# Surrogate-model predictions for materials that may not exist (not simulated directly)

With ML-DFT-r2SCAN, we obtain for Co71P15W14 amorphous alloy (remark: a learned potential made the glass; the modulus is about 15% above a fully relaxed glass's) a Young's modulus of 179 GPa. With ML-DFT-r2SCAN, we obtain for the neutral point defect V_Se in orthorhombic BiGaSe3 (space group Pcca) (Se-rich chemical potentials) a formation energy of 1.91 eV. Calculations on a-H45Sc35Si20 (1.958 g/cm3) with ML-DFT-r2SCAN (remark: a learned potential made the glass) yield a static dielectric constant of 15.4. Calculations on cubic Na3AsSe3 (space group P213) with ML-r2SCAN+rVV10 yield a formation energy of -0.94 eV per atom.